Estimates, from a fitted model

Columns: ML-estimated characteristic Debye temperature [kelvin]; ML-estimated formation enthalpy [eV/atom]; ML-estimated bulk modulus [GPa]; ML-estimated thermal conductivity λ [W/(m K)]
PdBiSO (P4/nmm): 227 -0.72 93 1.69
NaTe₂: 153 -0.51 18.7 0.77
FeSe0.5O1.5: 399 -1.3 111 3.32
Rb2Cr2CoF10: 355 -2.9 54 1.55
Ca2BeBi2: 207 -0.65 42.5 1.76
CaI2Si2 (I4/mmm): 199 -0.9 22.7 1.97
Nb₂SbRh: 318 -0.51 181 12.2
W₀.₇₅Mn₀.₂₅B₄.₂: 840 -0.26 272 37.6
CaZn₂O₂: 430 -2.0 103 4.07
Gd2Hf2Te7 (Fd-3m): 181 -1.2 44.7 0.72
CeGe₄Au₂: 219 -0.40 92 8.9
Ag₂CdCl₄: 143 -0.9 32.1 0.470
Ni₀.₉Mo₀.₁AsSe: 315 -0.34 105 10.3
Fe0.77Br0.23: 254 -0.16 62 9.4
Sr₂Zn₂Sb₂O: 245 -1.3 51 1.43
LaBe3Sb3: 312 -0.41 65 5.1